Surrogate-model predictions

Calculations on tetragonal FePt (101) on top of cubic Ta3Al2C (100) with ML-predicted r2SCAN+rVV10 yield a work of separation of 3.74 J m⁻².

Calculations on tetragonal HfO2 (100) on top of trigonal SnS2 (0001) with ML-predicted r2SCAN+rVV10 yield a work of separation of 0.48 J m⁻².

Calculations on rhombohedral Y2C (0001) on top of orthorhombic RuGa2 (001) with ML-predicted r2SCAN+rVV10 (remark: this method failed a lab check: work of separation) yield a work of separation of 3.07 J m⁻².

With ML-predicted r2SCAN+rVV10, we obtain for cubic Co (100) on top of hexagonal ZrTe (10-10) a work of separation of 1.43 J m⁻².